Calculated results with some random noise added

The (Ti_Al + F_O) complex in α-Al2O3 was studied in approximate hybrid DFT (HSE06), where its transition level above valence band (0/-2) equals 7.68 eV. Within approximate hybrid DFT (HSE06), the (Zr_In + Sn_In) complex in bixbyite In2O3 is found to have a binding energy (positive if they attract) (between neutral defects) of -0.21 eV. N on O's site in hexagonal La2O3 in P-3m1 was studied in approximate hybrid DFT (HSE06) (remark: the host may rearrange around N_O(+2)), where its transition level below conduction band (+2/0) equals 3.1 eV. Within approximate hybrid DFT (HSE06), Ca on Zr's site next to Ta on Zr's site in monoclinic ZrO2 in P21/c (remark: the host may rearrange around Ca_Zr–Ta_Zr(+1)) is found to have a transition level above valence band (+1/-1) of 1.5 eV.